Neural-network predictions for materials that may not exist (not first-principles results).

compound  space group  system  theory  remark  result
CaH2C3N8O  Pbcm  -  ML-r²SCAN+rVV10  -  valence-band hole effective mass 4.6 m0
orthorhombic Sr$_3$Y$_3$MoAuO$_6$(010) slab  Amm2  -  ML-r²SCAN+rVV10  -  surface energy γ 1.09 J m-2
junction between LaGa$_x$Sc$_{1-x}$O$_3$ (x = 0.75) and K$_{0.5}$Ag$_{0.5}$Nb$_{0.75}$Sb$_{0.25}$O$_3$ grown on LuSbO$_3$(001)  -  -  an ML model of a dielectric-dependent hybrid + SOC  this method failed a lab check  valence band step from the second layer to the first layer -0.19 eV
hexagonal TaOs$_3$(10$\bar{1}$0) slab  P6$_3$/mmc  -  ML-DFT-r2SCAN  -  E$_{vac}$ − E$_F$ 4.85 eV
orthorhombic LiMgPd  Cmcm  -  ML-DFT-r2SCAN  -  r2SCAN plasma frequency 6.08 eV
junction between Si$_{1-x}$Ge$_x$ (x = 0.5625) and GaAs$_{0.125}$P$_{0.5}$Sb$_{0.375}$ grown on Ge(001)  -  -  ML-HSE06 + SOC  this method failed a lab check  valence band step from the second layer to the first layer 0.00 eV
RuAl(110) deposited on β-NaFeO2-structured LiGaO$_2$(100)  -  -  ML-r²SCAN+rVV10 with HSE06 band edges  -  φ$_{Bn}$ 1.55 eV
cotunnite-type BaH$_2$(100)/λ-LaBO$_3$(100) heterojunction  -  -  ML-r²SCAN+rVV10 with HSE06 band edges  -  valence band step from the substrate to the film 1.98 eV
GaAl3Sb4  P-43m  Si on Al's site  an ML model of the study of a defect (r²SCAN+rVV10, against HSE06's band edges)  further charges may be stable  E$_{form}$ (mid-gap Fermi level, growth conditions favoring the defect) 0.63 eV
sinoite (disilicon dinitride oxide)  -  Nb at the Si position (Nb$_{Si}$)  ML-r²SCAN with HSE06 band edges  further charges may be stable  (+/0) donor level above the valence band 3.28 eV
junction between β-AlGaO$_3$ and β-(Al$_x$In$_{1-x}$)$_2$O$_3$ (x = 0.75) grown on β-Al$_{0.75}$In$_{0.25}$GaO$_3$(001)  -  -  an ML model of a dielectric-dependent hybrid + SOC  this method failed a lab check  valence band step from the second layer to the first layer 0.13 eV
Y$_5$Ge$_3$ contact to Ga$_2$AsP(001)  -  -  ML-r²SCAN with HSE06 band edges  this method failed a lab check  φ$_{Bn}$ 0.73 eV
amorphous Ni$_{51}$Zn$_{49}$ (at.%)  -  -  ML-DFT-r2SCAN  a learned potential made the glass; the modulus is about 15% above a fully relaxed glass's  elastic modulus 100 GPa
Pt(100)–single-layer PtTe$_2$ interface  -  -  ML-r²SCAN+rVV10 with HSE06 band edges  this method failed a lab check  φ$_{Bn}$ 1.00 eV
LaScO3/Ba0.5Sr0.5Hf0.75Ti0.25O3 on La0.5Y0.5Ga0.25Sc0.75O3(001)  -  -  an ML model of a dielectric-dependent hybrid + SOC  this method failed a lab check  conduction band step from the first layer to the second layer -1.85 eV
Y4O3Se3  I41/a  -  ML-r²SCAN+rVV10  -  valence-band hole effective mass 0.84 m0
MgGeN2  I-42d  B on Ge's site  ML-r²SCAN with HSE06 band edges  further charges may be stable  acceptor ionization energy (0/-) 1.27 eV
orthorhombic Lu(OH)$_2$Cl  Pnma  at a temperature of 300 K  ML-r²SCAN+rVV10  -  lattice thermal conductivity without isotope scattering 5.3 W/m-K
amorphous SiO$_2$/HfO$_2$ gate stack with 75% Sr–25% B oxide dipole layer  -  -  ML-DFT-r2SCAN  a learned potential made the glass; this method failed a lab check; the HfO2 is largely crystalline  threshold voltage shift -0.986 V
amorphous Si$_{0.69}$Y$_{0.15}$Mg$_{0.08}$Ta$_{0.08}$ON$_{0.59}$  -  -  ML-DFT-r2SCAN  a learned potential made the glass  energy of formation (E$_{form}$) -2.28 eV atom⁻¹
tetragonal Sr$_2$Au$_5$Al(110) slab  I4mm  -  ML-DFT-r2SCAN  -  surface energy γ 0.67 J m-2
K3InV2O8  P21/m  -  ML-DFT-r2SCAN  -  average electron effective mass 8.4 m0
orthorhombic Cs$_3$Au  Cmcm  -  ML-DFT-r2SCAN  -  incompressibility 8.0 GPa
Hf$_2$Pd contact to Ga$_2$AsSb(001)  -  -  ML-DFT-r2SCAN  -  interfacial energy γ 0.21 J m-2
monoclinic Ho$_7$Au$_2$Ag$_2$  C2/m  -  ML-DFT-r2SCAN  4f levels left out  estimated E$_{gap}$ 0.00 eV
rhombohedral NaBa$_2$InTe$_3$  R3m  Na on the Ba site (Na$_{Ba}$)  ML-r²SCAN+rVV10 with HSE06 band edges  further charges may be stable  (+/0) donor level above the valence band 0.21 eV
FeTi on amorphous HfO2  -  -  ML-DFT-r2SCAN  a learned potential made the glass; this method failed a lab check  EWF 3.61 eV
orthorhombic sulfur dichloride(001) slab  P2$_1$2$_1$2$_1$  -  ML-r²SCAN+rVV10  -  ionization potential 6.53 eV
bcc tantalum  -  isolated Mn impurity  ML-DFT-r2SCAN  -  solution energy E$_{sol}$ (elemental solute reference) 0.27 eV
TiTe$_2$–single-layer GeSe interface  -  -  ML-r²SCAN+rVV10 with HSE06 band edges  this method failed a lab check  φ$_{Bn}$ 1.62 eV
tetragonal YLaSi  I4/mmm  -  ML-DFT-PBEsol  -  heat of formation -0.58 eV atom⁻¹
rhombohedral Rb$_2$PdCd(01$\bar{1}$2) slab  R$\bar{3}$  -  ML-DFT-r2SCAN  -  E$_{vac}$ − E$_F$ 1.94 eV